Surrogate-model predictions

a film of fcc cobalt(100) on Chevrel-phase Mo₃Te₄(011̄2) was studied in ML-estimated r²SCAN+rVV10, where its interfacial work of separation equals 1.31 J/m2.
a film of body-centered tetragonal indium(001) on trigonal zirconium diselenide (0001) was studied in ML-estimated r²SCAN+rVV10 (remark: this method failed a lab check: work of separation), where its interfacial work of separation equals 0.48 J/m2.